Estimated by a model fitted to DFT

ML-estimated r2SCAN+rVV10 run on Pm-3m PdCu3(111) on Pm-3m HoTl(110) finished: work of separation per unit area = 2.8 J m-2
ML-estimated r2SCAN+rVV10 run on SmRh(100) deposited on Y4C5(100) finished: work of separation per unit area = 2.7 J m-2
ML-estimated r2SCAN+rVV10 run on ZrSi2(001) deposited on NiSi2(110) finished: work of separation per unit area = 2.1 J m-2
ML-estimated r2SCAN+rVV10 run on HfRu(110) deposited on ErMg(110) finished: work of separation per unit area = 3.2 J m-2
ML-estimated r2SCAN+rVV10 run on I4/mmm La2BiO2(103) on Im-3m Ta(110) finished: work of separation per unit area = 2.2 J m-2
ML-estimated r2SCAN+rVV10 run on AuZn(100) deposited on Ga2S3(010) (remark: this method failed a lab check: work of separation) finished: work of separation per unit area = 1 J m-2
ML-estimated r2SCAN+rVV10 run on InSiTe3(0001) deposited on K2S(111) finished: work of separation per unit area = 0.3 J m-2
ML-estimated r2SCAN+rVV10 run on CaS(100) deposited on Rb2CaH4(001) finished: work of separation per unit area = 0.2 J m-2
ML-estimated r2SCAN+rVV10 run on Fm-3m ScSe(100) on Fm-3m Li3Sb(110) (remark: this method failed a lab check: work of separation) finished: work of separation per unit area = 0.6 J m-2
ML-estimated r2SCAN+rVV10 run on In(101)/ReB2(11−20) (rhenium diboride structure) interface (remark: this method has passed no lab check, and failed one on pairs that react) finished: interface separation energy = 2.6 J m-2
ML-estimated r2SCAN+rVV10 run on IrGe4(0001) deposited on SrPd2(111) finished: work of separation per unit area = 2.5 J m-2
ML-estimated r2SCAN+rVV10 run on MnGa(001) deposited on MgCu2(111) finished: work of separation per unit area = 3 J m-2